a-Si-Ge-Te (31 at.% Ge and 23 at.% Te, balance Si) by ML-DFT (r2SCAN) (remark: a learned potential made the glass) => static dielectric constant 17.8
Al2Co8Ni5Mo [I212121] by ML-DFT (r2SCAN) => shear modulus 89 GPa
WSb2F [#12] by ML-r2SCAN+rVV10 => estimated band gap 0.00 eV
MnSn2O6 [C2/m] by ML-r2SCAN+U => shear modulus 99 GPa